Cu2MgSiSe4 (Pmn21) was studied in ML-HSE06, where its ε∞ equals 6.3. Within ML-r2SCAN, the Mn-Rh-In compound MnRh5In2 (#139) is found to have an estimated energy gap of 0.0 eV. Within ML-HSE06, a (31-2)-oriented surface of iron(III) niobate (#12) (from the bulk band edges) is found to have an ionization potential (IP) of 8.0 eV. amorphous Al66La34 oxynitride with 17% N was studied in ML-r2SCAN+rVV10 (remark: a learned potential made the glass), where its mass per unit volume equals 4.5 g/cm3.